Estimates, from a fitted model

Columns: ML-estimated band gap energy [eV]; ML-estimated Young's modulus [GPa]
Ni$_{0.9}$Mg$_{0.1}$O: 3.86, 234
Sr2As2Ge: 0.79, 71
Ti$_{1.007}$S$_{1.8}$Se$_{0.2}$: 0.45, 69
RbBa$_{2}$Ta$_{3}$O$_{10}$: 3.65, 153
Ag$_{2}$Ge$_{3}$Te$_{2}$Rh$_{2}$S$_{8}$: 1.26, 64
Ta$_{11}$(BaO$_{6}$)$_{5}$: 3.59, 179
KBe$_{2}$GaTe$_{4}$: 1.89, 40.5
Si$_{2}$Co$_{2}$C$_{2}$O$_{11}$: 3.51, 104
Cu$_{0.45}$Cd$_{0.05}$GePb$_{1.75}$O$_{4}$: 2.52, 73
Ba$_{2}$LaGaTe$_{5}$: 1.15, 42.3
Al$_{0.9}$Ga$_{0.1}$As: 2.25, 105
NiAg$_{2}$GeO$_{4}$: 2.08, 57
Mg$_{3}$Hg$_{16}$Se$_{16}$S$_{3}$: 0.76, 39.1
Ga$_{3}$Ir$_{2}$S$_{7}$F$_{2}$ (C2/c, no. 15): 1.97, 74
Cu2Pb3O5: 1.20, 65
Si0.9Ge0.1C: 2.86, 430
CuGeSe$_{3}$: 1.39, 41.8
SrFe$_{4}$Cu$_{3}$O$_{12}$: 0.23, 225
Ba$_{2}$Na$_{4}$HfSi$_{2}$Se$_{10}$: 2.50, 39.2
BaAl$_{2}$GeSe$_{6}$: 2.54, 48.2
TiCrAgSe4: 0.38, 62
KY0.75Fe0.25S2: 1.93, 55
Bi1.7Sc0.3Te3: 0.23, 49.7
Sn0.09Ge0.91Bi4S7: 1.00, 52
Zn$_{2}$TeWO$_{7}$ (P2$_{1}$, no. 4): 4.12, 71
AlTi$_{4}$S$_{8}$: 0.37, 98
Yb3C9S22: 2.63, 18.1
Rb$_{3}$W$_{2}$NaO$_{8}$: 5.57, 38.4
Sr$_{1.5}$Ba$_{0.5}$PtHfO$_{6}$: 2.42, 195
AgAl$_{0.89}$Ga$_{0.11}$O$_{2}$: 3.15, 168
BaAg$_{2}$Sn$_{0.99}$Si$_{0.01}$Se$_{4}$: 1.40, 36.7
Cu1.82Ni0.18O: 2.41, 33.3